Machine-learning estimates, not calculations

formula; functional; remark; separation work [J/m^2]
film of R-3m Bi2Te2S(0001) on P-3m1 BaMg2P2(0001); surrogate r2SCAN+rVV10; -; 0.6
film of P4/mmm MnGa(001) on Pm-3m PbTiO3(100); surrogate r2SCAN+rVV10; this method failed a lab check: work of separation; 2.5
film of P-3m1 ZrSe2(0001) on P63/mmc WSe2(0001); surrogate r2SCAN+rVV10; -; 0.3
film of P4/mmm NbRu(101) on Pnma YF3(010); surrogate r2SCAN+rVV10; this method failed a lab check: work of separation; 1.2